| formula | symmetry | theory | lowest of the three principal unscreened plasma energies [eV] |
|---|---|---|---|
| Y3NiPt2Ga3 | #189 | ML-DFT (r2SCAN) | 3.38 |
| NdZr6Ni3B2C5 | #10 | ML-DFT (r2SCAN) | 1.53 |
| LaSc5Ag4 | #123 | ML-DFT (r2SCAN) | 2.29 |
| U3Pt3Sn4 | #115 | ML-DFT (r2SCAN) | 1.19 |
| RaAs2PF2 | #63 | ML-r2SCAN+rVV10 | 0.22 |
| NbCrRh2 | P4/mmm | ML-DFT (r2SCAN) | 3.71 |
| BaGe3 | #194 | ML-DFT (r2SCAN) | 2.28 |
| ScZnGeCo | #69 | ML-DFT (r2SCAN) | 2.48 |
| La2PrAu3 | Cmmm | ML-DFT (r2SCAN) | 4.19 |
| MoIr3Al2 | #123 | ML-DFT (r2SCAN) | 5.22 |
| MgIrAs | #189 | ML-DFT (r2SCAN) | 1.77 |
| Zr5Ge4 | P4/m | ML-DFT (r2SCAN) | 2.37 |
| La10BiP2S5N2 | #156 | ML-r2SCAN+rVV10 | 1.51 |
| AgInOSe | #129 | ML-DFT (r2SCAN) | 0.94 |
| BaPt2Si4 | Immm | ML-DFT (r2SCAN) | 3.28 |
| YPAl4 | #164 | ML-DFT (r2SCAN) | 2.98 |
| MgRh3B4 | #63 | ML-DFT (r2SCAN) | 2.41 |
| Sr2Ir3PtGa4 | #115 | ML-DFT (r2SCAN) | 2.98 |
| Ag8Au2In3 | C2/m | ML-DFT (r2SCAN) | 6.21 |
| Zr10RhSn5 | #97 | ML-DFT (r2SCAN) | 1.57 |
| SrBe2B | #12 | ML-DFT (r2SCAN) | 2.27 |
| BaRuAuP | P4/nmm | ML-DFT (r2SCAN) | 1.75 |
| La9Y14CuNi7 | #63 | ML-DFT (r2SCAN) | 1.46 |
| YPd5Zn2 | I4/mmm | ML-DFT (r2SCAN) | 3.64 |